| compound | theory | remark | result |
|---|---|---|---|
| barium stannate–Y$_{0.5}$La$_{0.5}$LuO$_3$ heterointerface on SrTiO$_3$(001) | an ML model of a dielectric-dependent hybrid + spin-orbit coupling | this method failed a lab check | valence band lineup (BaSnO$_3$ measured from La$_{0.5}$Y$_{0.5}$LuO$_3$) -1.30 eV |
| SrSnO3/K0.5Na0.5TaO3 on SrTiO3(001) | an ML model of a dielectric-dependent hybrid + spin-orbit coupling | this method failed a lab check | valence band lineup (SrSnO$_3$ measured from K$_{0.5}$Na$_{0.5}$TaO$_3$) -0.39 eV |
| Ca0.5Pb0.5Zr0.5Hf0.5O3/KTa0.5Nb0.5O3 on Ca0.5Pb0.5Zr0.5Hf0.5O3(001) | an ML model of a dielectric-dependent hybrid + spin-orbit coupling | this method failed a lab check | valence band lineup (Ca$_{0.5}$Pb$_{0.5}$Zr$_{0.5}$Hf$_{0.5}$O$_3$ measured from KTa$_{0.5}$Nb$_{0.5}$O$_3$) 0.83 eV |
| CaHf0.25Ti0.75O3/SrTiO3 on KTaO3(001) | an ML model of a dielectric-dependent hybrid + spin-orbit coupling | this method failed a lab check | valence band lineup (CaHf$_{0.25}$Ti$_{0.75}$O$_3$ measured from SrTiO$_3$) -0.37 eV |
| β-Ga$_{1.5}$Al$_{0.5}$O$_3$–β-AlGa$_{0.5}$In$_{0.5}$O$_3$ heterointerface on β-Al$_{0.75}$In$_{0.5}$Ga$_{0.75}$O$_3$($\bar{2}$01) | an ML model of a dielectric-dependent hybrid + spin-orbit coupling | this method failed a lab check | valence band lineup (β-Al$_{0.5}$Ga$_{1.5}$O$_3$ measured from β-AlIn$_{0.5}$Ga$_{0.5}$O$_3$) -0.10 eV |
| β-Al0.75In0.25GaO3/β-Al1.5In0.5O3 on β-Ga2O3(001) | an ML model of a dielectric-dependent hybrid + spin-orbit coupling | this method failed a lab check | valence band lineup (β-Al$_{0.75}$In$_{0.25}$GaO$_3$ measured from β-Al$_{1.5}$In$_{0.5}$O$_3$) 0.23 eV |
| Ba$_{0.5}$Pb$_{0.5}$Hf$_{0.25}$Sn$_{0.75}$O$_3$–Pb$_{0.5}$Ba$_{0.5}$HfO$_3$ heterointerface on KTa$_{0.5}$Sb$_{0.5}$O$_3$(001) | an ML model of a dielectric-dependent hybrid + spin-orbit coupling | this method failed a lab check | valence band lineup (Ba$_{0.5}$Pb$_{0.5}$Hf$_{0.25}$Sn$_{0.75}$O$_3$ measured from Ba$_{0.5}$Pb$_{0.5}$HfO$_3$) -0.35 eV |
| lanthanum scandate–Ba$_{0.5}$Sr$_{0.5}$Hf$_{0.25}$Ti$_{0.75}$O$_3$ heterointerface on SrTiO$_3$(001) | an ML model of a dielectric-dependent hybrid + spin-orbit coupling | this method failed a lab check | valence band lineup (LaScO$_3$ measured from Ba$_{0.5}$Sr$_{0.5}$Hf$_{0.25}$Ti$_{0.75}$O$_3$) 0.01 eV |
| β-Al$_{0.5}$In$_{0.25}$Ga$_{1.25}$O$_3$–β-AlGa$_{0.75}$In$_{0.25}$O$_3$ heterointerface on β-Ga$_2$O$_3$(010) | an ML model of a dielectric-dependent hybrid + spin-orbit coupling | this method failed a lab check | valence band lineup (β-Al$_{0.5}$In$_{0.25}$Ga$_{1.25}$O$_3$ measured from β-AlIn$_{0.25}$Ga$_{0.75}$O$_3$) 0.18 eV |
| β-Al0.25In0.5Ga1.25O3/β-Ga2O3 on β-Al0.25Ga1.75O3(010) | an ML model of a dielectric-dependent hybrid + spin-orbit coupling | this method failed a lab check | valence band lineup (β-Al$_{0.25}$In$_{0.5}$Ga$_{1.25}$O$_3$ measured from β-Ga$_2$O$_3$) 0.18 eV |
| β-AlGaO$_3$–β-AlGa$_{0.75}$In$_{0.25}$O$_3$ heterointerface on β-Ga$_2$O$_3$(010) | an ML model of a dielectric-dependent hybrid + spin-orbit coupling | this method failed a lab check | valence band lineup (β-AlGaO$_3$ measured from β-AlIn$_{0.25}$Ga$_{0.75}$O$_3$) 0.08 eV |
| β-AlGa$_{0.5}$In$_{0.5}$O$_3$–β-Ga$_{0.5}$Al$_{1.5}$O$_3$ heterointerface on β-Al$_{0.5}$In$_{0.25}$Ga$_{1.25}$O$_3$(010) | an ML model of a dielectric-dependent hybrid + spin-orbit coupling | this method failed a lab check | valence band lineup (β-AlIn$_{0.5}$Ga$_{0.5}$O$_3$ measured from β-Al$_{1.5}$Ga$_{0.5}$O$_3$) 0.10 eV |
| Ca$_{0.5}$Ba$_{0.5}$HfO$_3$–strontium zirconate heterointerface on BaZrO$_3$(001) | an ML model of a dielectric-dependent hybrid + spin-orbit coupling | this method failed a lab check | valence band lineup (Ba$_{0.5}$Ca$_{0.5}$HfO$_3$ measured from SrZrO$_3$) 0.03 eV |
| β-In$_{0.25}$Al$_{0.75}$GaO$_3$–β-In$_2$O$_3$ heterointerface on β-Ga$_2$O$_3$($\bar{2}$01) | an ML model of a dielectric-dependent hybrid + spin-orbit coupling | this method failed a lab check | valence band lineup (β-Al$_{0.75}$In$_{0.25}$GaO$_3$ measured from β-In$_2$O$_3$) -0.61 eV |
| β-Ga$_{0.75}$Al$_{1.25}$O$_3$–β-Ga$_{1.25}$Al$_{0.75}$O$_3$ heterointerface on β-Ga$_2$O$_3$(001) | an ML model of a dielectric-dependent hybrid + spin-orbit coupling | this method failed a lab check | valence band lineup (β-Al$_{1.25}$Ga$_{0.75}$O$_3$ measured from β-Al$_{0.75}$Ga$_{1.25}$O$_3$) -0.14 eV |
| LaSc$_{0.5}$Al$_{0.5}$O$_3$–sodium antimonate heterointerface on SrTiO$_3$(001) | an ML model of a dielectric-dependent hybrid + spin-orbit coupling | this method failed a lab check | valence band lineup (LaAl$_{0.5}$Sc$_{0.5}$O$_3$ measured from NaSbO$_3$) 0.67 eV |